compound	method	remark	ΔE_form [eV atom⁻¹]
amorphous Si57Sc28Ta15 oxide	ML-r2SCAN meta-GGA	a learned potential made the glass	-3.10